Task: estimate the ML-r²SCAN result for an Y3InN(0001) slab (P6_3/mmc, hexagonal).
Answer: surface energy 1.2 J/m²

Q: What does ML-r²SCAN give for a TaSi9B7(10-11) slab (P-6m2, hexagonal)?
A: The surface energy is 1.8 J/m².

Q: What does ML-r²SCAN give for a Ga8C3N4(10-11) slab (R-3m, rhombohedral)?
A: The surface energy is 1.1 J/m².

Q: What does ML-r²SCAN give for a TbSmPC2N(001) slab (P4/mmm, tetragonal)?
A: The surface energy is 1.1 J/m².

Q: What does ML-r²SCAN give for a Nb2Fe3Rh(20-23) slab (P6_3/mmc, hexagonal)?
A: The surface energy is 2.6 J/m².

Task: estimate the ML-r²SCAN result for the (111) surface of ZrRh4Al3 (P4/mmm).
Answer: surface energy 2.0 J/m²

Task: estimate the ML-r²SCAN+rVV10 result for a SrZr2CN2(10-11) slab (R-3m, rhombohedral).
Answer: surface energy 1.7 J/m²

Q: What does ML-r²SCAN give for the (110) surface of LiMg2CuSiS5 (I4/mmm)?
A: The surface energy is 0.4 J/m².

Task: estimate the ML-r²SCAN result for a LaAuAl4Ge2(10-14) slab (R-3m, rhombohedral).
Answer: surface energy 0.9 J/m²

Task: estimate the ML-r²SCAN result for a Nd3NS3(101) slab (Pnma, orthorhombic).
Answer: surface energy 0.6 J/m²

Task: estimate the ML-r²SCAN result for an Ac3S4(100) slab (I-43d, cubic).
Answer: surface energy 0.7 J/m²

Task: estimate the ML-r²SCAN+rVV10 result for a K16LiMgV8Zn6H48(100) slab (Fm-3m, cubic).
Answer: surface energy 0.5 J/m²

Q: What does ML-r²SCAN give for a HfTaN3(100) slab (Pnma, orthorhombic)?
A: The surface energy is 1.3 J/m².

Q: What does ML-r²SCAN give for the (01-12) surface of V2Co4AlBi (R-3m)?
A: The surface energy is 1.9 J/m².

Task: estimate the ML-r²SCAN+rVV10 result for a CuMnIn2(331) slab (Fm-3m, cubic).
Answer: surface energy 1.0 J/m²

Q: What does ML-r²SCAN give for the (111) surface of Dy2Sn2O7 (Fd-3m)?
A: The surface energy is 1.6 J/m².